* H14C14S2Br3Cl3O2 in P-1, triclinic: ML-r2SCAN+rVV10 formation energy -0.13 eV per atom
* NaBaOsSiO6 in F-43m, cubic: ML-HSE06 predicted band gap 1.64 eV
* ScTaO4 in Pnc2, orthorhombic, Mg_Sc: ML-DD-RSH-CAM (remark: further charges may be stable) transition level above valence band (0/-1) 1.82 eV
* a-Zn0.48In0.33Ga0.19O1.26: ML-r2SCAN with HSE06's shift (remark: a learned potential made the glass; this method failed a lab check) predicted Tauc gap 2.19 eV
* SrGdB5O10 in P2/m, (20-1) surface: ML-r2SCAN ionization energy 6.47 eV
* cubic ScPtSb(110) covered by cubic CuAu3(110): ML-r2SCAN+rVV10 (remark: this method failed a lab check) work of separation 2.41 J/m²
* Sr12UVBi4Se9 in P21, monoclinic: ML-r2SCAN and r2SCAN+rVV10 electronic permittivity 7.41
* Cd(0001) on a Sr-terminated SrSnO3(010) substrate: ML-r2SCAN+rVV10 (remark: this method failed a lab check) work of separation 0.64 J/m²
* Tl(0001)–ML MoS2 interface: ML-r2SCAN+rVV10 unrelaxed work of separation 0.50 J/m²
* Mg2Al2O5 in Ima2, Al and Mg on each other's sites, charge: 0: ML-r2SCAN energy to exchange two nearby atoms 0.69 eV
* I4/mmm Ba4As2O(001) on I-42d AgAlTe2(110): ML-r2SCAN+rVV10 with HSE06 band edges valence offset (film less substrate) 0.51 eV
* ZrTaSi(210) slab in Pnma, orthorhombic: ML-RPBE adsorption energy of H by RPBE -1.04 eV
* MoNi6Mn8Al(210) slab in Pm-3m, cubic: ML-r2SCAN surface energy 2.13 J/m²
* NiRhZnAl in F-43m, cubic: ML-r2SCAN shear modulus 55 GPa
* LiSnAs(0001) slab in R-3m, rhombohedral: ML-r2SCAN+rVV10 surface energy 0.36 J/m²
* ThZn2Ge2 in P-3m1, neutral Zn vacancy, Zn-rich: ML-r2SCAN formation energy 0.67 eV
* C14H12Br2O2 in P-1: ML-r2SCAN+rVV10 predicted band gap 2.96 eV
* RbMo3Cl7 in C2/c: ML-r2SCAN+U+rVV10 hole mass 9.3 m_e
* BeZnSi2P4 in I-4, tetragonal, Al_Zn: ML-r2SCAN with HSE06 band edges (remark: further charges may be stable) transition level above valence band (+1/0) 1.93 eV
* La2CuTe4 in P21, monoclinic: ML-r2SCAN bulk modulus 48.0 GPa
* Sr3N2 in R-3c, (01-12) surface: ML-r2SCAN ionization energy 2.50 eV
* La3AlGa8Sb8P4 in I4/m, tetragonal: ML-GW (G₀W₀@HSE06) predicted band gap 0.70 eV
* Zr2Si on In2AsP(110): ML-r2SCAN interface energy 0.07 J/m²
* a-Ge0.13Sb0.17Te0.7: ML-r2SCAN+D3 (remark: a learned potential made the glass) predicted gap without tail states 0.91 eV
* Mg5Ga6Sn10As18 in P-1: ML-r2SCAN mean lattice thermal conductivity with one isotope of each element at 300 K by the Boltzmann equation in r2SCAN 2.20 W/(m K)
* Na5Nd4Si4O16F in I-4, tetragonal, Mg_Nd, under the most favorable growth conditions for the defect: ML-r2SCAN with HSE06 band edges (remark: further charges may be stable) formation energy with Fermi level in mid gap 0.61 eV
* TiN(001) on a NbSi2(11−21) substrate: ML-r2SCAN+rVV10 (remark: this method failed a lab check) work of separation 1.95 J/m²
* Li5SbSe4 in Pmmn, orthorhombic: ML-r2SCAN+rVV10 formation energy -1.11 eV per atom
* YThFe2 in C2/c, (001) surface: ML-RPBE adsorption energy of H by RPBE -0.66 eV
* Th2OsSn in P4/mmm: ML-r2SCAN+rVV10 formation energy -0.42 eV per atom
* Rb3Sn4(001) slab in Immm, orthorhombic: ML-r2SCAN work function 1.76 eV
* Au(001) on an YVO4(110) substrate: ML-r2SCAN+rVV10 with HSE06 band edges electron barrier 0.61 eV